Surrogate-model predictions

Crystal, Method, Remark, Result
Pnma Cr3C2(001) on F-43m BeTe(100), ML-predicted r²SCAN+rVV10, this method failed a lab check: work of separation, ideal work of separation (W_sep) 2.5 J/m²
Immm V3B4(110) on Cmcm SrSn(111), ML-predicted r²SCAN+rVV10, -, ideal work of separation (W_sep) 1.99 J/m²
fcc Cu(110)/cubic Cu3VS4(110) interface, ML-predicted r²SCAN+rVV10, this method failed a lab check: work of separation, ideal work of separation (W_sep) 1.59 J/m²
cubic MgAu(110)/orthorhombic Hf3AlN(001) interface, ML-predicted r²SCAN+rVV10, -, ideal work of separation (W_sep) 2.34 J/m²
B27-TiB(001)/trigonal Ag2F(01-11) interface, ML-predicted r²SCAN+rVV10, -, ideal work of separation (W_sep) 3.9 J/m²
orthorhombic CaTi2O4(010)/tetragonal W5Si3(100) interface, ML-predicted r²SCAN+rVV10, -, ideal work of separation (W_sep) 2.04 J/m²
L12 CuAu3(110)/perovskite CaSnO3(001) interface, ML-predicted r²SCAN+rVV10, this method failed a lab check: work of separation, ideal work of separation (W_sep) 1.65 J/m²
Pnma MgB4(100) on Fm-3m PbS(111), ML-predicted r²SCAN+rVV10, -, ideal work of separation (W_sep) 0.98 J/m²
Os(0001) on NaCl(110) (rock salt structure), ML-predicted r²SCAN+rVV10, this method failed a lab check: a work of adhesion's change between two substrates, separation work 0.61 J/m²
half-Heusler NbFeSb(110)/cubic CsCl(100) interface, ML-predicted r²SCAN+rVV10, -, ideal work of separation (W_sep) 0.91 J/m²
fcc Rh(100)/C15 MgCu2(110) interface, ML-predicted r²SCAN+rVV10, -, ideal work of separation (W_sep) 3.94 J/m²
fcc Au(110)/hexagonal Nb3Te4(10-10) interface, ML-predicted r²SCAN+rVV10, -, ideal work of separation (W_sep) 1.52 J/m²
Immm V3B4(110) on P6/mmm TaB2(10-12), ML-predicted r²SCAN+rVV10, -, ideal work of separation (W_sep) 4.1 J/m²
fcc Ag(111)/tetragonal LaOBr(001) interface, ML-predicted r²SCAN+rVV10, this method failed a lab check: work of separation, ideal work of separation (W_sep) 0.38 J/m²
cubic TiIr3(100)/fcc Pt(110) interface, ML-predicted r²SCAN+rVV10, -, ideal work of separation (W_sep) 5.92 J/m²
Fm-3m TaN(100) on R-3m KPrTe2(10-14), ML-predicted r²SCAN+rVV10, this method failed a lab check: work of separation, ideal work of separation (W_sep) 0.93 J/m²